Properties predicted by machine learning for real and hypothetical materials (not calculations)

GdInWO6 (Pna21); ML-r2SCAN meta-GGA (remark: without LO-TO splitting); highest zone-center phonon 851 cm⁻¹
TlPrTe<sub>4</sub> (P4/nbm); ML-r²SCAN+rVV10 (remark: without LO-TO splitting); highest zone-center phonon 174 cm⁻¹